Approximate values from a learned model for possibly hypothetical materials (not simulated directly)

[ML-r2SCAN+rVV10] film of bcc Na(100) on cubic C(110) (remark: this method failed a lab check): W_sep = 1.59 J/m2
[ML-r2SCAN+rVV10] Fd-3m TiW(100) [bcc (100)] on P63/mmc PdTe(10-10) (remark: this method failed a lab check): W_sep = 3.12 J/m2
[ML-r2SCAN+rVV10] film of cubic ZrRu(111) on orthorhombic GeSe(100) (remark: this method failed a lab check): W_sep = 2.84 J/m2
[ML-r2SCAN+rVV10] film of fcc Au(100) on columbite CaNb2O6(010) (remark: this method failed a lab check): W_sep = 0.68 J/m2
[ML-r2SCAN+rVV10] film of olivine-type BeAl2O4(100) on PbFCl-type BaHBr(001) (remark: this method failed a lab check): W_sep = 0.80 J/m2
[ML-r2SCAN+rVV10] film of cubic SnTe(100) on Ge2N2O(110) [Cmc2_1] (remark: this method failed a lab check): W_sep = 1.12 J/m2
[ML-r2SCAN+rVV10] film of tetragonal MgF2(110) on zinc-blende ZnTe(100) (remark: this method failed a lab check): W_sep = 0.33 J/m2
[ML-r2SCAN+rVV10] film of fcc Ag(111) on orthorhombic PtSi(011) (remark: this method failed a lab check): W_sep = 2.12 J/m2
[ML-r2SCAN+rVV10] film of hexagonal Tm(0001) on hexagonal HfB2(10-11) (remark: this method failed a lab check): W_sep = 3.52 J/m2
[ML-r2SCAN+rVV10] film of cubic ZrRh3(110) on tetragonal CuInSe2(110) (remark: this method failed a lab check): W_sep = 2.68 J/m2
[ML-r2SCAN+rVV10] Fm-3m Ni(100) on C2/m CuNbO3(110) (remark: this method failed a lab check): W_sep = 1.97 J/m2
[ML-r2SCAN+rVV10] I4/mcm Co2B(110) on P-62m Pt2Ge(10-10) (remark: this method failed a lab check): W_sep = 4.05 J/m2